According to ML-r²SCAN+U+rVV10, the (001) surface of CuSnO3 [P21/c] has an ionization potential (IP) of 6.56 eV.

According to ML-DFT (r2SCAN), a (11-1) slab of calcium metavanadate [C2, No. 5] has an ionization potential (IP) of 8.08 eV.

At the ML-r²SCAN+U+rVV10 level, a (1-10) slab of lithium niobite [P-1, No. 2] shows an ionization potential (IP) of 2.99 eV.

At the ML-DFT (r2SCAN) level, a (100) slab of PaCuK<sub>2</sub>S<sub>4</sub> [I-4, No. 82] shows an ionization potential (IP) of 4.50 eV.